Approximate values: calculated results with some random noise added.

The approximate DFT-r2SCAN functional places the upper bound on the migration barrier in the (0 1 0) plane for As migration by the interstitial mechanism in HfZrO4 (Pc, ordered ferroelectric, charge +5) at about 2.83 eV.
For a system consisting of migration of the As interstitial in rhombohedral TaLiO3 (net charge +5) (remark: The lowest form's or the saddle's largest moves, in the smaller cell and then in HSE06, add up to over 0.8 Å, so HSE06's value is less sure), the approximate DFT-r2SCAN energy barrier for three-dimensional migration is 3.0 eV.
For the binding energy for neutral defects (energy cost of separating the pair) for the Cl–Zr complex (Cl_O–Zr_Ga) in β-Ga2O3 (#12), the approximate DFT-HSE06 value is -1.01 eV.
For Sb replacing Ge or Si at the interface between Si0.75Ge0.25 and the Si(110) substrate (1.19×10¹⁴ per cm²) (remark: the alloy is an ordered stand-in), the interfacial segregation energy relative to bulk Si0.75Ge0.25 expected from approximate DFT-HSE06 is -0.02 eV.
